Learned estimates of DFT results for known or invented materials (not calculations).

[ML-DFT-r2SCAN] Ac5 Cs3 N1 O14 S10 [C2], 300 K: median phonon group velocity (heat-carrying modes) = 1.6 km/s